Values estimated by a neural network for possibly hypothetical materials (not calculations).

Compound & Symmetry & System & Method & Remark & Result \\
\hline
monolayer SnS2 on Ti(0001) & - & - & ML-r2SCAN+rVV10 with HSE06 band edges & this method failed a lab check & electron barrier 1.1 eV \\
ZrRuRhGa & No. 216 & - & ML-DFT (r2SCAN) & - & formation energy -0.8 eV per atom \\
Cd$_3$HgS$_4$(331) slab & No. 215 & - & ML-r2SCAN+rVV10 & - & surface energy 0.6 J/m² \\
BaSrC$_2$N$_4$ & No. 1 & - & ML-DFT (r2SCAN) & - & electronic permittivity 3.3 \\
amorphous Si67K25Cs5La3 oxide & - & - & ML-r2SCAN with HSE06's shift & a learned potential made the glass; this method failed a lab check & estimated Tauc gap 6.2 eV \\
HfZrO$_4$(001) [P2$_1$] [ferroelectric hafnia (100)]/Li$_3$NbO$_4$(100) [I$\bar{4}$3m] & - & - & ML-r2SCAN+rVV10 with HSE06 band edges & - & valence offset (film less substrate) 0.1 eV \\
Gd$_3$TaTlSi$_3$O$_{13}$ & No. 2 & - & ML-r2SCANh & - & static dielectric constant 14 \\
ZnY$_2$S$_4$ & No. 227 & interstitial S (S$_{\mathrm{i}}$) & ML-r2SCAN with HSE06 band edges & further charges may be stable & transition level above valence band (+1/0) 0.5 eV \\
Al$_5$B$_{32}$Pd$_5$ & No. 51 & neutral missing Pd atom (VPd), Pd-rich & ML-DFT (r2SCAN) & - & formation energy 1.9 eV \\
Zr & No. 194 & single gallium impurity atom & ML-DFT (r2SCAN) & - & heat of solution from its element -0.9 eV \\
ML MoS$_2$ on a ZrSiSe electrode & - & - & ML-r2SCAN+rVV10 & - & unrelaxed work of separation 0.3 J/m² \\
Mg$_4$MnTiO$_8$(101) slab & No. 10 & from the bulk band edges & ML-hybrid DFT (HSE06) & - & ionization energy 6.8 eV \\
CsAu$_2$In$_3$(11$\bar{2}$3) slab & No. 166 & - & ML-vdW-DF-cx & - & work function 3.2 eV \\
Cs$_2$KAmI$_6$ & No. 225 & - & ML-r2SCAN+rVV10 & - & estimated band gap 0.3 eV \\
Sr$_3$N$_2$ & No. 206 & - & ML-DFT (r2SCAN) & - & electron effective mass 0.27 electron masses \\
Zr$_3$Pd$_2$N & No. 65 & - & ML-DFT (r2SCAN) & - & estimated band gap 0.0 eV \\
Sr$_3$Au$_8$Al$_3$(010) slab & No. 12 & - & ML-DFT (r2SCAN) & - & surface energy 0.8 J/m² \\
P$_4$S$_{10}$ & No. 2 & - & ML-r2SCAN+rVV10 & - & bulk modulus 11 GPa \\
Lu3USi7Os9Pd & P6/mmm & - & ML-DFT (r2SCAN) & - & bulk modulus 216 GPa \\
Dy$_2$SnSe$_5$(001) slab & No. 55 & - & ML-DFT (r2SCAN) & 4f levels left out & ionization energy 5.8 eV \\
Sc$_2$CoGaC & No. 123 & - & ML-DFT (r2SCAN) & - & plasma frequency 3.2 eV \\
Ti$_6$Pt$_5$Cu(11$\bar{3}$) slab & No. 12 & - & ML-DFT (r2SCAN) & - & work function 4.3 eV \\
Rb$_2$ZrI$_6$ & No. 148 & - & ML-r2SCAN+rVV10 & - & electron effective mass 2.1 electron masses \\
ThGeO$_4$ & No. 88 & - & ML-r2SCANh & - & electronic permittivity 4.0 \\
InAs$_{0.3125}$P$_{0.6875}$/AlAs$_{0.25}$Sb$_{0.75}$ interface, strained to InP (001) & - & - & ML-HSE06 + spin-orbit coupling & this method failed a lab check & electron barrier from the first layer into the second 0.7 eV \\
I4/mmm WSi2(001) on Pnma Sb2Se3(100) & - & - & ML-r2SCAN+rVV10 with HSE06 band edges & this method failed a lab check & electron barrier 0.5 eV \\
La2RhAuGe4 & Amm2 & - & ML-DFT (r2SCAN) & - & estimated band gap 0.0 eV \\
Hf2Si on ZnTe(110) & - & - & ML-r2SCAN with HSE06 band edges & this method failed a lab check & electron barrier 0.9 eV \\
Y$_2$Ga$_5$Si$_6$Mo$_3$Au$_3$ & No. 12 & migration of the Si interstitial, path: the easiest & ML-r2SCAN on a learned potential's paths & - & migration barrier 0.7 eV \\
GaSb$_{15}$Cl$_{48}$(010) slab & No. 8 & - & ML-r2SCAN+rVV10 & - & surface energy 0.2 J/m² \\
Ba$_2$Cr$_9$Cu$_2$TeS$_{12}$ & No. 148 & F-for-S substitution (FS) & ML-hybrid DFT (HSE06) & further charges may be stable & transition level above valence band (+1/0) 1.3 eV \\
amorphous Bi$_2$O$_3$-Ta$_2$O$_5$-B$_2$O$_3$ (38 mol% Ta$_2$O$_5$ and 17 mol% B$_2$O$_3$, balance Bi$_2$O$_3$) & - & - & ML-r2SCAN+rVV10 & a learned potential made the glass & density 7.7 g/cm³ \\